These calculated values have been blurred a little, so none is exact

diamond cubic silicon (space group Fd3̄m, cubic), phosphorus–antimony defect pair (P(Si)–Sb(Si)) by approximate HSE06 → binding energy (positive if they attract) (P_Si(+1) + Sb_Si(+1) + 2 e⁻ → P_Si–Sb_Si(0)) 0.05 eV
ordered crystalline IGZO (space group P2/m, monoclinic), Siᵢ diffusion, +4 charge state by approximate r2SCAN (remark: In r2SCAN a form with the displaced host atom further from the guest, or the host further rearranged, lies up to 0.4 eV below the lowest compact form) → migration barrier (along [0 1 0]) 1.71 eV